RhTe₂/O-terminated diamond(111) interface
functional: ML-DFT (r2SCAN)
interface energy: -1.40 J/m2

InSbO4 [P21/c], Sn on Sb's site
functional: ML-hybrid DFT (HSE06)
remark: further charges may be stable
acceptor ionization energy (0/-): 0.62 eV